According to ML-r²SCAN, Rh2HfAu (I4/mmm) has a B/G of 2.5.